# Surrogate-model predictions for materials that may not exist

We ran ML-HSE06 + SOC on In0.4375Al0.375Ga0.1875As0.875Sb0.125/In0.8125Al0.1875As0.75Sb0.25 on GaAs0.1875Sb0.8125(001) and found that its estimated band gap of the second layer is 0.442 eV.

When the ZnTe/AlAsSb (12.5% Sb) heterojunction on InP(001) is calculated with ML-HSE06 + SOC, the estimated band gap of the second layer is 1.58 eV.

When GaAs0.6875P0.3125/MgS on GaAs(001) is calculated with ML-HSE06 + SOC, the estimated band gap of the second layer is 4.53 eV.

When the Zn0.1875Cd0.3125Mg0.5S/Ge heterojunction on GaAs(001) is calculated with ML-HSE06 + SOC, the estimated band gap of the second layer is 0.74 eV.

When the AlAsSb (56.25% Sb)/Cd0.6875Mg0.3125S0.875Se0.125 heterojunction on InAs(001) is calculated with ML-HSE06 + SOC, the estimated band gap of the second layer is 2.18 eV.

When the Zn0.0625Cd0.0625Mg0.875S/In0.1875Al0.3125Ga0.5P heterojunction on GaP(001) is calculated with ML-HSE06 + SOC, the estimated band gap of the second layer is 2.08 eV.

When GaAs/AlAs0.8125Sb0.1875 on GaAs(110) is calculated with ML-HSE06 + SOC, the estimated band gap of the second layer is 1.42 eV.

When the GaAsSb (31.25% Sb)/In0.0625Al0.875Ga0.0625As heterojunction on In0.375Al0.625Sb(001) is calculated with ML-HSE06 + SOC, the estimated band gap of the second layer is 0.584 eV.

We ran ML-HSE06 + SOC on the GaAsSb (62.5% Sb)/GaAs heterojunction on GaAs0.75Sb0.25(001) and found that its estimated band gap of the second layer is 0.99 eV.

When the GaAsP (68.75% P)/SiGe (93.75% Ge) heterojunction on GaAs(001) is calculated with ML-HSE06 + SOC, the estimated band gap of the second layer is 0.76 eV.

When the GaAs/ZnSSe (25% Se) heterojunction on GaAs(001) is calculated with ML-HSE06 + SOC, the estimated band gap of the second layer is 2.61 eV.

We ran ML-HSE06 + SOC on the AlGaN (68.75% Al)/In0.1875Al0.5Ga0.3125N heterojunction on AlN(0001) and found that its estimated band gap of the second layer is 3.34 eV.